A fitted model's guesses (not calculations):

Al3 Co1 O6 (Pc, #7) was studied in ML-HSE06 hybrid DFT, where its refractive index equals 1.98. Within ML-r2SCAN meta-GGA, Tm10Cu6Hg5Pd4 (P4/mbm) is found to have an interband ε2 (2 eV) of 14.2. Mn3 O8 Te1 (R-3m, #166) was studied in ML-r2SCAN+rVV10, where its lead of parallel spins over the best other order equals -9 meV per magnetic atom. A neutral oxygen vacancy defect (Vac_O) in Mo1 O16 Sc6 Sr5 (P-1, #2) (O-rich) was studied in ML-r2SCAN meta-GGA, where its change of net moment equals 0.95 μB. In3 Li7 Mg1 Ta1 (Ama2, #40) was studied in ML-r2SCAN meta-GGA, where its highest phonon frequency equals 406 cm-1. Ba6 F3 Hf5 In15 Nb3 (Pm, #6) was studied in ML-r2SCAN meta-GGA, where its wavelength (dip in reflectance) equals 507 nm. Ni5 O24 Ra15 (Pmmm, #47) was studied in ML-r2SCAN meta-GGA, where its largest atomic moment equals 1.12 μB. Within ML-r2SCAN meta-GGA, Ca10Lu3Hf2Mg7 (C222) is found to have a universal anisotropy index of 1.21. A neutral manganese vacancy defect (Vac_Mn) in Fe3 Mn1 (P-1, #2) was studied in ML-r2SCAN meta-GGA, where its change of the net moment by a vacancy equals -0.981 μB. In3 Mg1 Rh4 (R-3m, #166) was studied in ML-r2SCAN meta-GGA, where its reflectance (633 nm) equals 54.0 %. Bi2MnZnO6 (P1) was studied in ML-r2SCAN+U, where its hole density of states mass equals 2.99 m_e. C3 Po3 Se1 Y8 (R-3m, #166) was studied in ML-r2SCAN+rVV10, where its interband ε2 (2 eV) equals 8.2.